Estimated by a model fitted to DFT

## hexagonal NbSe2(0001) with a body-centered cubic Na(110) overlayer
ML-estimated r2SCAN+rVV10 results
work of interfacial separation: 1.45 J/m^2